Learned estimates of DFT results for materials that may not exist (not simulated directly).

When amorphous 53.8Al2O3-46.2GeO2 (mol%) is calculated with ML-r²SCAN with HSE06's shift (remark: a learned potential made the glass; this method failed a lab check), the estimated Tauc gap is 4.68 eV. We ran ML-r²SCAN on Cs2CaV2O7 (P21/c) and found that its conduction-band effective mass is 13.9 m₀. When the junction between InxGa1−xP (x = 0.6875) and AlAs1−xPx (x = 0.3125), (001) orientation, at the in-plane lattice constant of GaAs is calculated with ML-HSE06 with spin–orbit coupling (remark: this method failed a lab check), the valence band offset Ev(first layer) − Ev(second layer) is 0.25 eV. When amorphous 53MgO-47GeO2 (mol%) is calculated with an ML model of a learned potential, the density is 3.46 g/cm³. When 1L-phosphorene contacted by Ir(111) is calculated with ML-r²SCAN+rVV10, the unrelaxed W_sep is 3.42 J m⁻². We ran an ML model of a dielectric-dependent hybrid with spin–orbit coupling on the junction between KNbO3 and BaxSr1−xTiO3 (x = 0.5), (001) orientation, at the in-plane lattice constant of SrTiO3 (remark: this method failed a lab check) and found that its conduction band offset Ec(second layer) − Ec(first layer) is 0.64 eV. We ran ML-r²SCAN on H in the Al matrix (T = 550 K) and found that its segregation free energy at grain boundaries (ΔF_seg) is -0.20 eV. We ran ML-r²SCAN on copper(II) phosphate (F-43m) and found that its electronic contribution to the dielectric constant is 4.06.